Crystal & Symmetry & Case & Method & Remark & Result \\
\hline
strontium platinum germanide Sr$_3$Pt$_2$Ge$_3$ & P1, triclinic & neutral Pt monovacancy, under platinum-rich conditions & ML-PBEsol & - & E$_{form}$ 2.23 eV \\
cesium thallium calcium oxide CsTlCaO$_3$ & Cmcm, orthorhombic & Cs monovacancy & ML-r²SCAN with HSE06 band edges & further charges may be stable & (+1/0) thermodynamic transition level above the valence band edge 0.48 eV \\
CuAlSe$_2$(110)/RbCl(100) stack, lattice match 2 & - & - & ML-r²SCAN+rVV10 with HSE06 band edges & - & valence band step from RbCl to CuAlSe$_2$ 2.48 eV \\
AgB$_2$O$_4$ & I$\bar{4}$2d, tetragonal & - & ML-r2SCAN & - & K$_0$ 179 GPa \\
barium terbium indium telluride Ba$_8$Tb$_8$In$_3$Te$_3$ & Imm2, orthorhombic & (1 0 0) facet & ML-RPBE & - & ΔE_H (RPBE) -0.82 eV \\
Zr$_2$Np$_4$Sb$_{12}$MoO$_{35}$ & C2, monoclinic & - & ML-r²SCAN+U and HSE06 & - & ε$_s$ 24.4 \\
Ag2W2O7 & P-3m1 & - & ML-r2SCAN & without LO-TO splitting & highest Γ-point phonon frequency 944 cm-1 \\
strontium magnesium indium oxide SrMgIn$_2$O$_5$ & P2$_1$, monoclinic & (1 0 2) facet & an ML model of the study of adsorption in HSE06+D4 (starting from r²SCAN's structures) & - & H* adsorption energy ΔE$_{ads}$ (hybrid DFT, HSE06+D4) -0.64 eV \\
tantalum rhodium sulfide TaRh$_2$S & C2/m, monoclinic & - & ML-r2SCAN & - & estimated E$_g$ 0.00 eV \\
MgTe/Hg0.625Cd0.375Se0.25Te0.75 on CdTe(001) & - & - & ML-HSE06 + spin-orbit coupling & this method failed a lab check & valence band step from Hg$_{0.625}$Cd$_{0.375}$Se$_{0.25}$Te$_{0.75}$ to MgTe -0.86 eV \\
BaSnO$_3$(100)/Sb$_2$Se$_3$(100) stack & - & - & ML-r²SCAN+rVV10 with HSE06 band edges & - & valence band step from Sb$_2$Se$_3$ to BaSnO$_3$ -1.64 eV \\
indium selenide InSe & P6$_3$/mmc, hexagonal & Cu at an interstitial site & an ML model of the study of a defect (r²SCAN+rVV10, against HSE06's band edges) & further charges may be stable & defect formation energy at mid-gap under the most favorable growth conditions 0.83 eV \\
Sr(001)/B-terminated HfB$_2$(0001) interface & - & - & ML-r²SCAN+rVV10 & this method failed a lab check & work of separation 3.17 J/m² \\
V(110)/Mg$_2$SiO$_4$(100) interface & - & - & ML-r²SCAN+rVV10 with HSE06 band edges & - & n-type SBH 2.30 eV \\
amorphous Hf52Te40Ti8 oxide & - & - & ML-r2SCAN & a learned potential made the glass & zero-frequency dielectric constant 17.7 \\
amorphous As28Ga19Ta5Se48 & - & - & an ML model of a learned potential & - & ρ 4.74 g/cm^3 \\
WS$_2$(0001)/CaCN$_2$(01$\bar{1}$2) stack & - & - & ML-r²SCAN+rVV10 with HSE06 band edges & - & valence band step from CaCN$_2$ to WS$_2$ 0.10 eV \\
Ga–Si–Te–Se glass (14 at.% Ga, 7 at.% Si, 58 at.% Te and 21 at.% Se) & - & - & ML-r²SCAN+D3 & a learned potential made the glass & ΔE$_{form}$ -0.14 eV/atom \\
La$_2$(CN$_2$)$_3$ & R$\bar{3}$c, rhombohedral & - & ML-r2SCAN & - & ε$_s$ 10.1 \\
aluminum silicon titanium oxide glass (Si/(Al+Si+Ti) = 0.45, Ti/(Al+Si+Ti) = 0.04) & - & - & ML-HSE06 & a learned potential made the glass & estimated bandgap with tail states 4.75 eV \\
Sr$_3$Ag$_3$Au$_2$ intermetallic & Cmcm, orthorhombic & - & ML-r2SCAN & - & intraband plasma frequency 3.22 eV \\
CaNiP₂O₇ & P2₁/c, No. 14 & - & ML-r²SCAN+U & - & modulus of rigidity (G) 47.9 GPa \\
NbB$_2$(10$\bar{1}$1) with a PrMg(100) overlayer & - & - & ML-r²SCAN+rVV10 & this method failed a lab check & work of separation 2.60 J/m² \\
strontium nickel sulfide SrNi$_2$S$_4$ & P2$_1$/m, monoclinic & (1 0 0) facet, from the bulk band edges & ML-HSE06 & - & ionisation energy 5.70 eV \\
YB$_{12}$ on CdZnTe$_2$(001) & - & - & ML-r2SCAN & - & energy per unit interface area 1.59 J/m² \\
(C$_4$H$_4$N$_2$)(C$_2$F$_2$) & P$\bar{1}$, triclinic & (1 0 1) facet & ML-r²SCAN+rVV10 & - & γ$_{surf}$ 0.14 J/m² \\
Ta$_2$O$_4$(CO$_3$) & P$\bar{4}$, tetragonal & - & ML-r²SCAN+rVV10 & - & m$_e$* 0.88 m_0 \\
Ba$_2$Zr$_3$Ag$_4$ intermetallic & R$\bar{3}$m, rhombohedral & (0001) facet & ML-r2SCAN & - & electron work function 2.18 eV \\
rubidium lutetium fluoride Rb$_3$LuF$_6$ & C2/m, monoclinic & - & ML-HSE06 & - & ε$_∞$ 1.89 \\
Cs$_2$Rh$_3$AuBi$_4$ intermetallic & P$\bar{4}$m2, tetragonal & - & ML-r²SCAN+rVV10 & - & intraband plasma frequency 3.57 eV \\
Y2SbSe5 & Cm & - & ML-r²SCAN+rVV10 & - & formation energy per atom -1.42 eV/atom \\
zirconium tantalum carbide ZrTa$_5$C$_2$ & P4mm, tetragonal & (1 1 1) facet & ML-r2SCAN & - & γ$_{surf}$ 2.70 J/m² \\